Calculated results with some random noise added

HfSiO4 (space group I41/amd), N_O substitution paired with a Ti atom occupying a Hf site / approximate HSE06 / energy of the -2/-3 transition below the conduction band bottom 0.09 eV
wurtzite ZnO, nearest-neighbor pair of tin replacing a zinc atom and a Mg_Zn substitution / approximate HSE06 (remark: at or just beyond a band edge in HSE06) / E_C − ε(+1/0) 0.05 eV
tetragonal SrTiO3 (space group I4/mcm), Mg atom occupying a Ti site paired with substitutional Mg on the Ti sublattice / approximate HSE06 (remark: sensitive to the host's soft mode; the perfect host can distort, which the reference lacks; the host may rearrange around Mg_Ti–Mg_Ti(-2)) / ε(-2/-4) measured down from the conduction band edge 2.12 eV
cubic BN, nearest-neighbour pair of an empty N lattice site and a single B vacancy / approximate HSE06 / E_C − ε(-1/-2) 3.65 eV
α-Al2O3, complex of one C atom in place of a host O atom and interstitial Cu at nearest-neighbour separation / approximate HSE06 (remark: a level of C_O–Cu_i may be missing) / +1/0 transition level relative to the CBM (downward) 4.72 eV
2H-WSe2, nearest-neighbour configuration of a vacancy on the Se sublattice and the Re_W substitutional defect / approximate HSE06 / 0/-1 thermodynamic level below the CBM 0.13 eV
α-quartz SiO2, F at a site normally held by O in the first coordination shell of substitutional S on the O site / approximate HSE06 (remark: F_O–S_O(+1) has rearranged away from the named sites) / depth of the +1/-1 level below the CBM 2.8 eV
zinc-blende AlAs, Si on Al's site next to a vacancy of Al / approximate HSE06 (remark: Si_Al–v_Al can rearrange into a lower defect) / depth of the +1/0 level below the CBM 1.84 eV
w-AlN, Ca_Al substitution next to Li substituting for Al / approximate HSE06 / depth of the -2/-3 level below the CBM 2.85 eV
zinc-blende GaP, first-neighbour pair formed by the H interstitial and O occupying one P site / approximate HSE06 / depth of the +2/0 level below the CBM 1.28 eV
4H-SiC, complex of substitutional B on the Si sublattice and a Ge_Si substitution / approximate HSE06 / distance of the 0/-1 level below the conduction band 2.45 eV
HfZrO4 (space group Pc), F on O's site, an ordered alloy / approximate HSE06 / 0/-1 transition level relative to the CBM (downward) -0.05 eV